# Neural-network predictions for materials that may not exist

Within ML-r2SCAN, BaPd2In (space group P63/mmc) is found to have a dip reflectance of 38 %.